Compound & Symmetry & Theory & Result \\
\hline
SmPdNd & P-62m & ML-r2SCAN meta-GGA & plasma frequency 2.64 eV \\
Al$_2$Ca$_2$Cu$_2$InO$_8$Sc & No. 148 & ML-HSE06 hybrid DFT & estimated bandgap 2.74 eV \\